Estimated by a model fitted to DFT

Calculations on the TaB (010)/Pb2OClF (111) interface with ML-estimated r2SCAN+rVV10 (remark: this method failed a lab check: work of separation) yield a work of interfacial separation of 2.3 J/m^2. Calculations on the Pd (110)/Ba2MgWO6 (100) interface with ML-estimated r2SCAN+rVV10 (remark: this method failed a lab check: work of separation) yield a work of interfacial separation of 1.6 J/m^2. With ML-estimated r2SCAN+rVV10, we obtain for F-43m ZnTe(110) on P43212 ZnP2(001) a work of interfacial separation of 0.3 J/m^2. Calculations on the ScSi (001)/BiAlO3 (11-20) interface with ML-estimated r2SCAN+rVV10 (remark: this method failed a lab check: work of separation) yield a work of interfacial separation of 2.2 J/m^2.